Estimates for ideal, clean interfaces

* Cmcm NbB(010) on P-6m2 TaN(11-20): surrogate r2SCAN+rVV10 work of separation 4 J/m²
* Im-3m K(110) on Cmcm DyCl3(010): surrogate r2SCAN+rVV10 (remark: this method failed a lab check: work of separation) work of separation 0.73 J/m²
* P4/mmm CuAu(110)/P6$_3$/mmc molybdenum disulfide (0001) junction: surrogate r2SCAN+rVV10 (remark: this method failed a lab check: work of separation) work of separation 0.78 J/m²
* Fm$\bar{3}$m hafnium carbide (100)/P6$_3$/mmc carbon(0001) junction: surrogate r2SCAN+rVV10 work of separation 0.48 J/m²
* Fd$\bar{3}$m ZrMo$_2$(110)/I$\bar{4}$2d silver aluminum telluride (110) junction: surrogate r2SCAN+rVV10 (remark: this method failed a lab check: work of separation) work of separation 2.44 J/m²
* P$\bar{3}$m1 AgScSe$_2$(10$\bar{1}$2)/Pnma barium chloride (001) junction: surrogate r2SCAN+rVV10 work of separation 0.52 J/m²
* I4/mmm barium peroxide (001)/Pnma calcium manganite (010) junction: surrogate r2SCAN+rVV10 work of separation 1.76 J/m²
* Immm V3B4(001) on F-43m YNiSb(110): surrogate r2SCAN+rVV10 (remark: this method failed a lab check: work of separation) work of separation 2.89 J/m²
* Im$\bar{3}$m potassium(111)/Cmcm Hf$_3$AlN(001) junction: surrogate r2SCAN+rVV10 work of separation 0.82 J/m²
* P6$_3$/mmc Nb$_4$AlC$_3$(0001)/Fd$\bar{3}$m LaRh$_2$(110) junction: surrogate r2SCAN+rVV10 work of separation 4.12 J/m²
* Pm$\bar{3}$m CsHgF$_3$(100)/Ia$\bar{3}$ lutetium oxide (100) junction: surrogate r2SCAN+rVV10 work of separation 2.28 J/m²
* P6/mmm NbAu$_2$(10$\bar{1}$0)/R$\bar{3}$c gallium fluoride (01$\bar{1}$2) junction: surrogate r2SCAN+rVV10 (remark: this method failed a lab check: work of separation) work of separation 2.17 J/m²
* Pm$\bar{3}$m Pd$_3$Sn(111)/R$\bar{3}$m MgB$_9$N(0001) junction: surrogate r2SCAN+rVV10 (remark: this method failed a lab check: work of separation) work of separation 3.48 J/m²
* Pb(111) on Si3N4(10−10) (α-silicon nitride structure): surrogate r2SCAN+rVV10 (remark: this method failed its lab check) work of separation 1.24 J/m²
* P6$_3$/mmc rhenium(10$\bar{1}$0)/P$\bar{6}$m2 tantalum nitride (10$\bar{1}$0) junction: surrogate r2SCAN+rVV10 work of separation 3.65 J/m²
* Fm-3m Th(100) on Fd-3m HfW2(100): surrogate r2SCAN+rVV10 work of separation 3.7 J/m²
* Fm$\bar{3}$m lead(100)/Fm$\bar{3}$m rhodium(100) junction: surrogate r2SCAN+rVV10 work of separation 2.87 J/m²
* I41/amd YSi2(001) on I41/a BaWO4(001): surrogate r2SCAN+rVV10 (remark: this method failed a lab check: work of separation) work of separation 0.63 J/m²
* P21/c BaO2H2(001) on Pmn21 Cu2MgSiSe4(010): surrogate r2SCAN+rVV10 work of separation 0.39 J/m²
* Pnma lanthanum yttrium oxide (100)/Pna2$_1$ bismuth indate (010) junction: surrogate r2SCAN+rVV10 work of separation 2.16 J/m²
* P63/mmc Ru(0001) on P-31m Ta2N(11-2-1): surrogate r2SCAN+rVV10 work of separation 5.02 J/m²
* R-3m Sb(0001) on P-6m2 MoP(10-10): surrogate r2SCAN+rVV10 work of separation 0.77 J/m²
* Fm$\bar{3}$m magnesium stannide (110)/Immm Rb$_2$PtS$_2$(001) junction: surrogate r2SCAN+rVV10 work of separation 0.28 J/m²
* Fd-3m MgCu2(100) on F-43m BAs(100): surrogate r2SCAN+rVV10 (remark: this method failed a lab check: work of separation) work of separation 2.08 J/m²